Machine-learning estimates, not calculations

Calculations on Ag on Zr's site next to Zn on Zr's site in monoclinic ZrO2 [P21/c] with ML-predicted hybrid DFT (HSE06) (remark: shallow levels aren't counted) yield a transition level above valence band (-3/-4) of 2.3 eV.
With surrogate hybrid DFT (HSE06), we obtain for a Te–Li defect pair (Te_O–Li_i) in alpha-quartz SiO2 [No. 154] (remark: shallow levels aren't counted) a transition level above valence band (+1/-1) of 6.05 eV.
With estimated hybrid DFT (HSE06), we obtain for a Li–vacancy defect pair (Li_Al–V_Al) in corundum (Al2O3) (remark: shallow levels aren't counted) a transition level above valence band (+2/+1) of 0.47 eV.
With ML-estimated hybrid DFT (HSE06), we obtain for Au on Si's site next to interstitial Ni in diamond cubic Si [Fd-3m] (remark: shallow levels aren't counted) a transition level above valence band (+1/0) of 0.2 eV.
With estimated hybrid DFT (HSE06), we obtain for an As–Si defect pair (As_Ca–Si_F) in fluorite CaF2 (remark: shallow levels aren't counted) a transition level above valence band (-3/-4) of 8.59 eV.
Calculations on Zr on La's site next to interstitial Co in hexagonal La2O3 [P-3m1] with estimated hybrid DFT (HSE06) (remark: shallow levels aren't counted) yield a transition level above valence band (+2/+1) of 4 eV.
With ML-hybrid DFT (HSE06), we obtain for F on O's site next to S on O's site in HfO2 [Pca21] (remark: shallow levels aren't counted) a transition level above valence band (+5/+3) of 1.23 eV.
With ML-hybrid DFT (HSE06), we obtain for a Be–Be defect pair (Be_Ga–Be_i) in beta-Ga2O3 [No. 12] (remark: shallow levels aren't counted) a transition level above valence band (+2/+1) of 0.09 eV.
With ML-hybrid DFT (HSE06), we obtain for a Be–F defect pair (Be_In–F_O) in bixbyite In2O3 (remark: shallow levels aren't counted) a transition level above valence band (+1/0) of 0.75 eV.
With ML-predicted hybrid DFT (HSE06), we obtain for a La–H defect pair (La_Ga–H_i) in zinc blende GaAs [No. 216] (remark: shallow levels aren't counted) a transition level above valence band (+1/-1) of 0.94 eV.
With ML-hybrid DFT (HSE06), we obtain for Ca on Mg's site next to Li on Mg's site in MgO [Fm-3m] (remark: shallow levels aren't counted) a transition level above valence band (0/-1) of 0.66 eV.
Calculations on a Re–O defect pair (Re_Ga–O_i) in α-GaN with estimated hybrid DFT (HSE06) (remark: shallow levels aren't counted) yield a transition level above valence band (0/-1) of 2.58 eV.
Calculations on Ga on Si's site next to Se on C's site in 4H-SiC [P63mc] with ML-estimated hybrid DFT (HSE06) (remark: shallow levels aren't counted) yield a transition level above valence band (+1/0) of 2.94 eV.
With ML-predicted hybrid DFT (HSE06), we obtain for an Ag–Mg defect pair (Ag_Zn–Mg_Ga) in InGaZnO4 [No. 10] (ordered alloy phase) (remark: shallow levels aren't counted) a transition level above valence band (+1/0) of 0.16 eV.
With ML-predicted hybrid DFT (HSE06), we obtain for a Mg–N defect pair (Mg_Si–N_Si) in sinoite (Si2N2O) (remark: shallow levels aren't counted) a transition level above valence band (0/-1) of 1.44 eV.
Calculations on a Mo–N defect pair (Mo_Hf–N_O) in hafnon (HfSiO4) with ML-predicted hybrid DFT (HSE06) (remark: shallow levels aren't counted) yield a transition level above valence band (+2/+1) of 1.19 eV.